Properties predicted by machine learning for known or invented materials:

With ML-r2SCAN+rVV10, we obtain for RhTe (101̄0) on top of SrSe (100) (remark: this method failed a lab check) a work of separation of 0.38 J m⁻².
Calculations on the (01-1) surface of K4Bi2O5 [P-1] with ML-r2SCAN+rVV10 yield a VBM depth below vacuum of 3.86 eV.
Calculations on amorphous Ba64Cu21B15 oxide with ML-r2SCAN+rVV10 (remark: a learned potential made the glass) yield a Young's modulus of elasticity of 40.6 GPa.
With ML-r2SCAN+rVV10 with HSE06 band edges, we obtain for Pb (111) on a MgO (001) substrate a φBn of 3.71 eV.
With ML-DFT-r2SCAN, we obtain for Cs1 O8 P2 Sb1 [C2/c, No. 15] an electron effective mass of 0.99 m0.
With ML-r2SCAN and r2SCAN+rVV10, we obtain for As1 S1 Sc1 Sr1 [C2/m, No. 12] a static relative permittivity of 19.4.
With ML-DFT-r2SCAN, we obtain for Hf1 Na1 S5 V1 [C2/c, No. 15] an electron effective mass of 1.11 m0.
With ML-r2SCAN+rVV10 with HSE06 band edges, we obtain for a Te antisite on the Mg site in ordered Mg₀.₈₇₅Hg₀.₁₂₅Te [F4̄3m, No. 216] (remark: further charges may be stable) a trap level Et − Ev (+/0) of 0.73 eV.
Calculations on amorphous Al45Y28Ta17Pb10 oxide with ML-DFT-r2SCAN (remark: a learned potential made the glass) yield a low-frequency dielectric constant of 15.0.
Calculations on Ag4MoO5 [I4/m] with ML-DFT-r2SCAN yield a bulk modulus of 93 GPa.
With ML-DFT-r2SCAN, we obtain for Ba1 Cs2 H6 Mg1 [Fm3̄m, No. 225] a G-modulus of 16.4 GPa.
Calculations on an IrTe₂ contact to ML SnS with ML-r2SCAN+rVV10 with HSE06 band edges (remark: this method failed a lab check) yield a φBn of 1.52 eV.
Calculations on amorphous Ni₆₄P₂₀W₁₀Ta₆ alloy with ML-DFT-r2SCAN (remark: a learned potential made the glass; the modulus is about 15% above a fully relaxed glass's) yield a Young's modulus of elasticity of 143 GPa.
Calculations on Dy1 Fe1 K1 Li1 O4 [Pna2₁, No. 33] with ML-r2SCAN+rVV10 yield a ΔHf of -2.51 eV atom⁻¹.
With ML-r2SCAN+rVV10, we obtain for YPt₃ (111) on top of Ru₂B₃ (101̄1) (remark: this method failed a lab check) a work of separation of 3.97 J m⁻².
With ML-DFT-r2SCAN, we obtain for Ni3 W1 (101̄3) [P6₃/mmc, No. 194] a work function Φ of 4.93 eV.
Calculations on an isolated Ti solute atom in antimony [R3̄m, No. 166] with ML-r2SCAN+rVV10 yield a dissolution energy from the elemental solute of 0.70 eV.
With ML-DFT-r2SCAN, we obtain for P1 Sb1 Ti1 Zr1 [P6₃mc, No. 186] a bulk modulus of 120 GPa.
Calculations on a V₂AlC (0001) contact on rhombohedral LaAlO₃ (0001) with ML-r2SCAN+rVV10 with HSE06 band edges (remark: this method failed a lab check) yield a φBn of 1.14 eV.
Calculations on a-Ta₂O₅-HfO₂-SiO₂ (molar ratio 60:28.8:11.2) with ML-r2SCAN+rVV10 (remark: a learned potential made the glass) yield a Young's modulus of elasticity of 95 GPa.
Calculations on a neutral Te vacancy in Tl2In4Co5Te2O20 [Pnma] (Te-rich) with ML-DFT-r2SCAN yield a ΔEf of 7.30 eV.
Calculations on F8 Li1 Na1 Y2 [Cmcm, No. 63] with ML-DFT-r2SCAN yield a static relative permittivity of 8.4.
With ML-DFT-r2SCAN, we obtain for Ti3NbAl3 [P63/m] a G-modulus of 70 GPa.
With an ML model of a learned potential, we obtain for a-Si₀.₅₆Ta₀.₃₂Al₀.₁₂O₁.₀₇N₀.₆₉ a mass per unit volume of 4.59 g/cm³.